Pd, single tin impurity atom | ML-r2SCAN meta-GGA | solution energy E$_{sol}$ (elemental solute reference): -2.04 eV
omega-Ti, single gallium impurity atom | ML-r2SCAN meta-GGA | solution energy E$_{sol}$ (elemental solute reference): -1.08 eV
Mo, single nickel impurity atom | ML-r2SCAN meta-GGA | solution energy E$_{sol}$ (elemental solute reference): 0.87 eV
Pt (R-3m), dilute Ir solute | ML-r2SCAN+rVV10 | solution energy E$_{sol}$ (elemental solute reference): 0.06 eV